According to ML-r2SCAN+U+rVV10, Tb3Y2Zr6Fe5O9 in P-1 has a formation enthalpy of -2.26 eV atom⁻¹.
At the ML-r2SCAN+rVV10 with HSE06 band edges level, a film of Sc (0001) on Al-terminated LiAlO2 (101) shows an n-type barrier height of 2.03 eV.
According to ML-r2SCAN with HSE06 band edges, O on Sn's site in Mg4SnO5 in I4 (in the growth that favours it most) (remark: further charges may be stable) has a defect formation enthalpy with the Fermi energy at midgap of 1.69 eV.
According to ML-DFT (r2SCAN), the Na2Se2O8 (100) surface in P-1 (from the bulk band edges) has a VBM depth below vacuum of 7.74 eV.
According to ML-DFT (r2SCAN), Mn2Fe2NiIrAl2 in Pm has an intraband plasma frequency of 2.64 eV.
At the ML-r2SCAN+rVV10 level, a-GeSiTe (atomic ratio Ge:Si:Te = 25:33:42) (remark: a learned potential made the glass) shows an energy of formation from the elements of 0.10 eV atom⁻¹.
According to ML-r2SCAN+rVV10, the Ag3Sn (100) [Pmmn]/LaPt2 (100) [Fd-3m] interface (remark: this method failed a lab check) has an ideal work of separation (W_sep) of 2.28 J/m².
According to ML-r2SCAN+rVV10, a-Si–Sr–Al–O (19.1 at.% Si, 13.6 at.% Sr, 6.2 at.% Al and 61.1 at.% O) (remark: a learned potential made the glass) has an E of 67 GPa.
According to ML-r2SCAN+rVV10, a-Ge–Si–K–O (19.7 at.% Ge, 9.7 at.% Si, 7.8 at.% K and 62.8 at.% O) (remark: a learned potential made the glass) has a volumetric mass density of 3.20 g/cm3.
At the ML-r2SCAN+rVV10 level, a-Hf–Zr–O (18.7 at.% Hf, 14.7 at.% Zr and 66.7 at.% O) (remark: a learned potential made the glass) shows an E of 146 GPa.
According to ML-DFT (r2SCAN), crystalline Al3Mo in contact with a-HfSiO4 (remark: a learned potential made the glass) has a work of separation with slabs frozen at the interface geometry of 1.15 J/m².
At the ML-r2SCAN+rVV10 level, Na2ZnIn2Hg4Se9 in P-1 shows an estimated E_gap of 0.88 eV.
According to ML-r2SCAN+rVV10 with HSE06 band edges, BeP2 (11-1) [C2/c] on a HfO2 (111) [Fm-3m] substrate has a barrier height for holes going from the film to the substrate of 3.38 eV.
According to ML-r2SCAN, quasi-harmonic to first order, GdPt4In in F-43m has an αV/3 at 300 K (r2SCAN) of 11.5 10⁻⁶/K.
According to ML-DFT (r2SCAN), the KCd3Zr2Nb2O12 (110) surface in P-4m2 has a surface energy of 0.94 J/m².
At the ML-DFT (r2SCAN) level, the Pd3InAs3 (10-10) surface in P63/mmc shows a workfunction of 4.65 eV.
According to ML-DFT (r2SCAN), amorphous SiO2/HfO2 with a mixed-oxide dipole layer (75% Zr, 25% La) (remark: a learned potential made the glass; this method failed a lab check; the HfO2 is largely crystalline) has a threshold voltage shift of -0.257 V.
At the ML-hybrid DFT (HSE06) level, Ag2CdGeSeS3 in P-1 shows an estimated E_gap of 1.64 eV.
At the ML-HSE06 with spin–orbit coupling level, the GaAs/Al0.4375Ga0.5625As heterojunction (substrate: Ge(110)) (remark: this method failed a lab check) shows a barrier height for electrons going from the first layer to the second layer of 0.35 eV.
At the ML-DFT (r2SCAN) level, Ni2Pd2H in P4/mmm shows an estimated E_gap of 0.00 eV.
According to ML-DFT (r2SCAN), Sc21CoPd2 in P-6m2 has an intraband plasma frequency of 1.45 eV.
At the ML-DFT (r2SCAN) level, Ba4Hf8SiPd6 in P3m1 shows a bulk modulus K of 58 GPa.
According to ML-DFT (r2SCAN), tin in tungsten at 600 K has a free energy of grain boundary segregation of -1.55 eV.
According to ML-DFT (r2SCAN), La6Ir3Ga in P21/m has an intrinsic resistivity at 300 K of 208 μΩ-cm.
According to ML-DFT (r2SCAN), the barium–oxygen anti-site defect pair in ordered Ba0.4Sr0.6O in Immm (charge: 0) has a ΔE for site exchange of a nearby atom pair of 8.42 eV.
According to ML-DFT (r2SCAN), La2HfHg2O7 in P4212 (T/K = 300) has a lattice thermal conductivity without isotope scattering of 2.21 W/(m K).
At the ML-hybrid DFT (HSE06) level, the Na(Hg) defect in ordered Hg0.5Zn0.5O in Pmc21 (remark: further charges may be stable) shows a (+/0) donor level above the valence band of 0.21 eV.
According to ML-PBEsol with spin–orbit coupling, Pd2InGa2 in P63/mmc has an intrinsic resistivity at 300 K of 11.5 μΩ-cm.
At the ML-r2SCAN+rVV10 with HSE06 band edges level, Imma Ca3GeO(121) on Fm-3m CaF2(110) shows a barrier height for holes going from the film to the substrate of 7.04 eV.
According to ML-DFT (r2SCAN), the BeSiAs2 (103) surface in P41212 has a surface energy of 0.86 J/m².
At the ML model of a dielectric-dependent hybrid with spin–orbit coupling level, the KNbO3/CaSn0.5Ge0.5O3 heterojunction (substrate: SrTiO3(001)) (remark: this method failed a lab check) shows a barrier height for holes going from the first layer to the second layer of 0.51 eV.
According to ML-r2SCAN+rVV10, Mg2Sc3Sn15 in R3 has an estimated E_gap of 0.00 eV.